According to ML-r²SCAN, Tl in Cu at 500 K has a free energy of segregation to grain boundaries of -0.75 eV.

At the ML-r²SCAN level, the (01-15) face of Y3Fe8Ni in R-3m shows a work function of 3.45 eV.

At the ML-r2SCAN+rVV10 level, P-3m1 Ta2C(0001) on F-43m ZnSe(111)A (remark: this method failed a lab check) shows a work of separation of 2.38 J/m².

According to an ML model of a dielectric-dependent hybrid + spin-orbit coupling, the junction between β-Al0.75In0.25GaO3 and β-Al0.5In0.25Ga1.25O3 on β-Al1.5In0.25Ga0.25O3(001) (remark: this method failed a lab check) has an electron barrier from the first layer into the second of -0.25 eV.

At the ML-r²SCAN level, a solid solution of hydrogen in silver at a temperature of 550 K shows a free energy of segregation to grain boundaries of 0.00 eV.

According to ML-r2SCAN+rVV10 with HSE06 band edges, tetragonal TeO2 (101) contacted by orthorhombic Ir2Si (010) (remark: this method failed a lab check) has an electron barrier of 1.92 eV.

According to ML-HSE06 + spin-orbit coupling, the junction between In0.375Ga0.625As0.8125Sb0.1875 and InGaAs (In content 68.75%) on GaSb(001) (remark: this method failed a lab check) has an electron barrier from the first layer into the second of -0.11 eV.

At the ML-r2SCAN+rVV10 with HSE06 band edges level, orthorhombic SrN6 (001) contacted by orthorhombic BiTi8O7 (010) (remark: this method failed a lab check) shows an electron barrier of 1.36 eV.